amorphous aluminum yttrium hafnium lutetium oxide (Y/(Al+Y+Hf+Lu) = 0.27, Hf/(Al+Y+Hf+Lu) = 0.14, Lu/(Al+Y+Hf+Lu) = 0.07); ML-r2SCAN with HSE06's shift (remark: a learned potential made the glass; this method failed a lab check); estimated Tauc gap: 5.76 eV
amorphous Nb53Cu32Hf15 oxide; ML-r2SCAN with HSE06's shift (remark: a learned potential made the glass; this method failed a lab check); estimated Tauc gap: 3.95 eV
amorphous lanthanum hafnium silicon zirconium oxide (Hf/(La+Hf+Si+Zr) = 0.42, Si/(La+Hf+Si+Zr) = 0.08, Zr/(La+Hf+Si+Zr) = 0.05); ML-r2SCAN with HSE06's shift (remark: a learned potential made the glass; this method failed a lab check); estimated Tauc gap: 5.49 eV
amorphous S69B26Al5 oxide; ML-r2SCAN with HSE06's shift (remark: a learned potential made the glass; this method failed a lab check); estimated Tauc gap: 6.91 eV
a-Ga–Si–Sb–Te (34 at.% Ga, 10 at.% Si, 4 at.% Sb and 52 at.% Te); ML-r2SCAN with HSE06's shift (remark: a learned potential made the glass; this method failed a lab check); estimated Tauc gap: 1.00 eV
amorphous Sb30Te26Se44; ML-r2SCAN with HSE06's shift (remark: a learned potential made the glass; this method failed a lab check); estimated Tauc gap: 0.91 eV
amorphous B68Al26Y6 oxide; ML-r2SCAN with HSE06's shift (remark: a learned potential made the glass; this method failed a lab check); estimated Tauc gap: 7.03 eV
amorphous silicon aluminum germanium oxide (Al/(Si+Al+Ge) = 0.08, Ge/(Si+Al+Ge) = 0.04); ML-r2SCAN with HSE06's shift (remark: a learned potential made the glass; this method failed a lab check); estimated Tauc gap: 6.64 eV